Surrogate-model predictions

Compound & System & Theory & Migration barrier [eV] \\
\hline
wurtzite beryllium oxide & Be-vacancy-assisted migration of Be-site Sc, 1- charge state & surrogate r²SCAN & 2.28 \\
4H-silicon carbide & Si-vacancy-assisted migration of Si-site Li, 1+ charge state & estimated r²SCAN & 4.11 \\